Estimates for ideal, clean interfaces

Q: What does surrogate r2SCAN+rVV10 give for a NbAs(101) [I4_1md]/MgAg(111) [Pm-3m] junction?
A: The work of separation is 1.98 J/m².